According to ML-r²SCAN and r²SCAN+rVV10, tetragonal Ag7Ge7Bi3Sb8Te28S6 [I-4] has a static relative permittivity of 33.0.